{"compound": "MgZnSn₄", "space_group": "C2/m", "method": "ML-r2SCAN", "α_s (opaque sample) [%]": 17.8}
{"compound": "GeCoPtLa", "space_group": "F4̄3m", "method": "ML-r2SCAN", "α_s (opaque sample) [%]": 47.6}
{"compound": "Pb₈O₃Br", "space_group": "C2/m", "method": "ML-r2SCAN", "α_s (opaque sample) [%]": 61.3}
{"compound": "La5Sc3In7Sn9Au12", "space_group": "P4/mmm", "method": "ML-r2SCAN", "α_s (opaque sample) [%]": 37.9}
{"compound": "Ho6GeSb2", "space_group": "P-62m", "method": "ML-r2SCAN", "α_s (opaque sample) [%]": 54.9}
{"compound": "GeCo3", "space_group": "Pm-3m", "method": "ML-r2SCAN", "α_s (opaque sample) [%]": 37.1}
{"compound": "Ca₃CoAl₃Ge₂", "space_group": "P6̄2m", "method": "ML-r2SCAN", "α_s (opaque sample) [%]": 48.5}
{"compound": "Zn₃Sn₆Ir₄Pt₅Rh₂", "space_group": "Cm", "method": "ML-r2SCAN", "α_s (opaque sample) [%]": 41.6}
{"compound": "YHfRh", "space_group": "R3m", "method": "ML-r2SCAN", "α_s (opaque sample) [%]": 47.6}
{"compound": "CaNi₂ZnAl", "space_group": "Imm2", "method": "ML-r2SCAN", "α_s (opaque sample) [%]": 32.2}
{"compound": "Y₁₈Zn₁₇Ga₃Fe₂", "space_group": "R3", "method": "ML-r2SCAN", "α_s (opaque sample) [%]": 43.1}
{"compound": "Ho₃AsS₂", "space_group": "Immm", "method": "ML-r2SCAN+rVV10", "α_s (opaque sample) [%]": 37.6}
{"compound": "RhAs₂O₆", "space_group": "P4₂/mnm", "method": "ML-r2SCAN", "α_s (opaque sample) [%]": 69.0}
{"compound": "Mg₆Ge₂P", "space_group": "P6̄2m", "method": "ML-r2SCAN", "α_s (opaque sample) [%]": 47.6}
{"compound": "EuIrZn₃", "space_group": "P4/nmm", "method": "ML-r2SCAN", "α_s (opaque sample) [%]": 50.3}
{"compound": "Ca₂Ni₄SrSn₃", "space_group": "P4̄m2", "method": "ML-r2SCAN", "α_s (opaque sample) [%]": 41.4}
{"compound": "Ba₄Pd₂Zn", "space_group": "P6̄2c", "method": "ML-r2SCAN", "α_s (opaque sample) [%]": 47.6}
{"compound": "Zr₃Sc₄Ti₃MnNb", "space_group": "P4̄m2", "method": "ML-r2SCAN", "α_s (opaque sample) [%]": 40.6}
{"compound": "CuPd₂CoGa", "space_group": "P2₁/m", "method": "ML-r2SCAN", "α_s (opaque sample) [%]": 34.9}
{"compound": "ScYRhPd", "space_group": "Amm2", "method": "ML-r2SCAN", "α_s (opaque sample) [%]": 42.4}
{"compound": "SrAg₅Na", "space_group": "I4̄m2", "method": "ML-r2SCAN", "α_s (opaque sample) [%]": 23.4}
{"compound": "Ta₂PdCoRh₂Zn₂", "space_group": "P4̄m2", "method": "ML-r2SCAN", "α_s (opaque sample) [%]": 47.4}
{"compound": "Ir₂NiSn₄", "space_group": "C2/m", "method": "ML-r2SCAN", "α_s (opaque sample) [%]": 44.0}
{"compound": "Mg₂Ag₅Zn₄", "space_group": "Pnma", "method": "ML-r2SCAN", "α_s (opaque sample) [%]": 21.3}
{"compound": "V2Co3Ni3", "space_group": "Pmmm", "method": "ML-r2SCAN", "α_s (opaque sample) [%]": 32.6}
{"compound": "TiOs", "space_group": "Pm3̄m", "method": "ML-r2SCAN", "α_s (opaque sample) [%]": 44.3}
{"compound": "Ti₄GaC₂As", "space_group": "P6̄m2", "method": "ML-r2SCAN", "α_s (opaque sample) [%]": 46.7}
{"compound": "Sn₅GaY₂", "space_group": "I4/mcm", "method": "ML-r2SCAN", "α_s (opaque sample) [%]": 25.9}
{"compound": "SrAu₃Si", "space_group": "I4mm", "method": "ML-r2SCAN", "α_s (opaque sample) [%]": 37.2}
{"compound": "CuAu₂ZnGa", "space_group": "P3m1", "method": "ML-r2SCAN", "α_s (opaque sample) [%]": 30.2}
{"compound": "ZrV₃C₄", "space_group": "Pm3̄m", "method": "ML-r2SCAN", "α_s (opaque sample) [%]": 45.5}
{"compound": "Nb₇Se₁₂", "space_group": "C2/m", "method": "ML-r2SCAN", "α_s (opaque sample) [%]": 56.6}